# Learned estimates of DFT results for materials that may not exist

Er3B5O12 (space group Pmna)
functional: ML-r2SCAN
effective mass of electrons: 1.42 mₑ

AlO6VZn2 (space group No. 15)
functional: ML-r2SCAN
effective mass of electrons: 3.9 mₑ

F9Rb3SrZn2 (space group No. 164)
functional: ML-r2SCAN
effective mass of electrons: 0.51 mₑ

MgNa2Se4Si (space group No. 5)
functional: ML-r2SCAN, without spin-orbit coupling, over all directions
effective mass of electrons: 0.37 mₑ

F19MgMo6O5 (space group No. 1)
functional: ML-r2SCAN+U+rVV10
effective mass of electrons: 9.8 mₑ

YF3 (space group Cmcm)
functional: ML-r2SCAN
effective mass of electrons: 1.92 mₑ

Au2In2Se3S (space group C2)
functional: ML-r2SCAN+rVV10
effective mass of electrons: 0.29 mₑ

CdHf2MnO7 (space group No. 63)
functional: ML-r2SCAN
effective mass of electrons: 1.98 mₑ

AuMgO3Y (space group No. 2)
functional: ML-r2SCAN
effective mass of electrons: 0.71 mₑ

N9H15F3O3 (space group P63)
functional: ML-r2SCAN+rVV10
effective mass of electrons: 4.1 mₑ

Ti2Ir2TeSb (space group Pm)
functional: ML-r2SCAN
effective mass of electrons: 1.13 mₑ

CaCoO5Yb2 (space group No. 62)
functional: ML-r2SCAN+U
effective mass of electrons: 28 mₑ

ordered ZnIn3.5Ga0.5P4S (space group No. 8)
functional: ML-r2SCAN
effective mass of electrons: 0.113 mₑ

C6FLiO9 (space group No. 2)
functional: ML-r2SCAN
effective mass of electrons: 6.4 mₑ

AlHo4S9Sb (space group No. 41)
functional: ML-r2SCAN
effective mass of electrons: 2.9 mₑ

Cs3Rb3Mo2O9 (space group P21/c)
functional: ML-r2SCAN
effective mass of electrons: 1.99 mₑ